Estimated by a model fitted to DFT

diamond (carbon), interstitial fluorine complexed with nitrogen on a lattice site by ML-estimated HSE06 hybrid DFT => association energy (N_C (q = -1) + F_i (q = -1) → (N_C-F_i) (q = -2), energy cost of separating the pair) 0.45 eV